# Machine-learning estimates for possibly hypothetical materials (not simulated directly)

[ML-r2SCAN+rVV10] monoclinic LiCeCl5 (space group C2/c, monoclinic): cohesive energy E_c = 3.96 eV per atom
[ML-r2SCAN+U+rVV10] tetragonal Cs3CoCl5 (space group I4/mcm, tetragonal): maximum integrated spin magnetization within an atomic sphere = 2.62 μB
[ML-r2SCAN] Sr3ScAg2SnPd8 (space group C2/m): C_abs/V of a small sphere in water (700–1350 nm) = 6.75 μm²/μm³
[ML-r2SCAN] orthorhombic Sr4Zr3O10 (space group Pbca, orthorhombic): K = 138 GPa
[ML-r2SCAN+rVV10] Sc2ZnS4 (space group C2/m): vibrational contribution to the free energy at 1000 K = -332 meV atom⁻¹
[ML-r2SCAN] orthorhombic Pd3In2Zn2 (space group Immm, orthorhombic): −ε′/ε″ (633 nm) = 0.83
[ML-r2SCAN+rVV10] Ti14H15N5S (space group P-1): cohesive energy E_c = 4.74 eV per atom
[ML-r2SCAN] La17AlZnCu4Ge6Pt3 (space group P4mm): fraction of incident sunlight absorbed by an opaque specimen = 45.3 %
[ML-r2SCAN+rVV10] monoclinic Cs2KSb3Te4S2 (space group Pc, monoclinic): high-frequency edge of the phonon DOS = 349 cm^-1
[ML-r2SCAN+rVV10] monoclinic Al3PTe3 (space group Cm, monoclinic): universal anisotropy = 0.73
[ML-r2SCAN+rVV10] orthorhombic SrLi2SiSe4 (space group I222, orthorhombic): density-of-states mass m_d* for holes = 0.82 m₀
[ML-r2SCAN+rVV10] AuBr(001)/KInTe2(100), lattice match 2: interfacial dipole energy = 0.03 eV
[ML-r2SCAN] trigonal Zr3Sc3Mn6Co4 (space group P3m1, trigonal): cohesion energy calculated with SO coupling = 4.32 eV per atom
[ML-r2SCAN] monoclinic Tb3Er2Si6PdAu (space group C2/m, monoclinic): Fermi-level density of states = 0.337 per eV per atom
[ML-r2SCAN+rVV10] Ta-terminated Ta2N(0001) (ε-Fe2N structure) covered by Pd(111): interlayer distance at the interface = 2.15 Å
[ML-r2SCAN+rVV10 with HSE06 band edges] Rh2P(111) on an AlP(110) substrate (remark: this method failed a lab check): p-type SBH = 1.42 eV